Calculated results with some random noise added

We ran approximate HSE06 on the nearest-neighbour pair of substitutional Ag on the Cd site and a vacancy on the Te sublattice in zinc-blende CdTe and found that its binding energy with pair and constituents neutral is 1.01 eV.
When As substituting for Si in the first coordination shell of a vacancy left by a missing C atom in 4H-SiC is calculated with approximate HSE06, the position of the 0/-1 level above the VBM is 2.27 eV.
When an extra H atom between lattice sites adjacent to the N vacancy in wurtzite AlN is calculated with approximate HSE06 (remark: the atom fills the vacancy), the charge transition level (+2/0) below the conduction band minimum is 2.21 eV.
When F_O with a neighbouring V_O [+3] in tetragonal ZrO2 is calculated with approximate r2SCAN (remark: The guest and the vacancy have formal charges of one sign, so they may repel, and be kept together only by the definition), the migration barrier (within the (0 0 1) plane) is 0.61 eV.
We ran approximate HSE06 on a single Be atom replacing B paired with the Si-on-B substitution at nearest-neighbour distance in zinc-blende BAs and found that its fixed-charge binding energy (q = 0) is 0.46 eV.
We ran approximate HSE06 on the C_Si-H_i complex in β-Si3N4 and found that its binding energy (positive if they attract) (Fermi level at mid-gap) is 1.28 eV.
We ran approximate HSE06 on an interstitial Cu atom and the N-on-O substitution side by side in monoclinic HfO2 and found that its charge-neutral pair binding energy is 4.44 eV.
When the C_Al-O_i pair in corundum (Al2O3) is calculated with approximate HSE06 (remark: some electrons of C_Al–O_i(-5) may be the host's own; C_Al–O_i(-5) may not be converged), the transition level above valence band (-3/-5) is 7.79 eV.
We ran approximate HSE06 on the C_O-Zn_Ga complex in β-Ga2O3 and found that its +3/0 charge-state transition energy above the VBM is 3.07 eV.
When the nearest-neighbour configuration of B occupying one Si site and the S-on-Si substitution in silicon is calculated with approximate HSE06, the pair binding energy (B_Si(-1) + S_Si(+1) → B_Si–S_Si(0)) is 0.93 eV.
We ran approximate HSE06 on a complex of a single Sc atom replacing Hf and the Ga-on-Hf substitution at nearest-neighbour separation in HfZrO4 (Pc) (an ordered alloy) and found that its binding energy for Ga_Hf(-1) + Sc_Hf(-1) → Ga_Hf–Sc_Hf(-2) is -0.26 eV.
We ran approximate r2SCAN on the Co_Ti-V_Ti pair in rock-salt TiN (remark: The lowest form has the vacancy as far from the guest as the definition allows, so they may repel, and be kept together only by the definition) and found that its hopping barrier for long-range diffusion (in all three dimensions) is 3.21 eV.
We ran approximate HSE06 on interstitial H next to interstitial H in zinc-blende InP and found that its energy gain upon H_i(+1) + H_i(+1) → H_i–H_i(+2) is -0.44 eV.
We ran approximate HSE06 on As on the N site paired with C substituting for N in wurtzite GaN and found that its transition level above valence band (0/-1) is 1.26 eV.
When a complex of the S-on-O substitution and an interstitial Li atom at nearest-neighbour separation in low quartz (SiO2) is calculated with approximate HSE06 (remark: the host may rearrange around S_O–Li_i(0)), the binding energy in the neutral charge state is 0.31 eV.
When a single Mg vacancy in the first coordination shell of the Li-on-Mg substitution in rock-salt MgO is calculated with approximate HSE06, the binding energy (positive if they attract) (Li_Mg(-1) + v_Mg(-2) → Li_Mg–v_Mg(-3)) is -0.28 eV.
We ran approximate HSE06 on P on the Si site paired with P replacing a Si atom in zinc-blende SiGe (F-43m) (an ordered alloy) (remark: P_Si–P_Si(0) can rearrange into a lower defect; P_Si–P_Si can rearrange into a lower defect; at or just beyond a band edge in HSE06) and found that its +1/0 thermodynamic level (from VBM) is 1.23 eV.
We ran approximate HSE06 on a complex of S at a P site and a Ga vacancy in zinc-blende GaP and found that its energy of the -1/-2 transition above the valence band top is 1.25 eV.
We ran approximate HSE06 on a complex of Be replacing a C atom and O replacing a C atom in diamond and found that its fixed-charge binding energy (q = -2) is 2.76 eV.
We ran approximate HSE06 on interstitially diffusing Ag carrying total charge +1 in germanium and found that its rate-limiting migration barrier (in all three dimensions) is 0 eV.
When C in interstitial configuration [-2] in BN (P63/mmc) (hexagonal) is calculated with approximate r2SCAN, the migration energy (within the (0 0 1) plane) is 0.78 eV.
We ran approximate HSE06 on a nearest-neighbor pair of a H_i interstitial and a N atom occupying an O site in cubic Y2O3 and found that its complex binding energy for total charge +4 is -0.67 eV.
When N substituting for As beside Ga on the As site in zinc-blende GaAs (F-43m) is calculated with approximate HSE06, the binding energy at E_F = the valence band's top is 0.49 eV.
We ran approximate HSE06 on the nearest-neighbour pair of a vacancy left by a missing O atom and the Zn vacancy in zincite (ZnO) and found that its binding energy evaluated at mid-gap is 2.98 eV.